tetragonal HgBeGe₂P₄ (I4̄, No. 82) by ML-DFT-r2SCAN → static permittivity 13.8
monoclinic Cu₂SiGeO₆ (C2/c, No. 15) by ML-r2SCAN+U and HSE06 → static permittivity 6.8
orthorhombic Zn₂GaO₅B (Pbam, No. 55) by ML-r2SCAN+U and HSE06 → static permittivity 11.0
monoclinic ZnMg₄SbAs₃Se₁₁ (P2₁, No. 4) by ML-r2SCAN and r2SCAN+rVV10 → static permittivity 12.0
AuGa3O6 (P21/m) by ML-DFT-r2SCAN → static permittivity 12.4
Mg2SiO4 (Fd-3m) by ML-DFT-r2SCAN → static permittivity 7.6
orthorhombic AlMn₆AsO₁₃ (Cmcm, No. 63) by ML-PBEsol+U → static permittivity 15.0
rhombohedral cesium hexafluoroaurate (R3̄, No. 148) by ML-DFT-r2SCAN → static permittivity 4.58